# Values estimated by a neural network for possibly hypothetical materials

Calculations on ScFeRu₆ in Cm with ML-r²SCAN yield a largest atomic moment of 3.03 μB. Calculations on La₄CrNi₇Bi₆ in I4̄m2 with ML-r²SCAN yield a reflectance (dip in reflectance) of 40.3 %. Calculations on Cs₅SnP₃ in P2₁/c (at 300 K) with ML-r²SCAN yield a lattice thermal conductivity (c) of 0.37 W/(m K). With ML-r2SCAN shifted to the HSE06 gap, we obtain for SmYTe3 in Pna21 (remark: 4f levels left out) an estimated onset above band gap of 0.470 eV.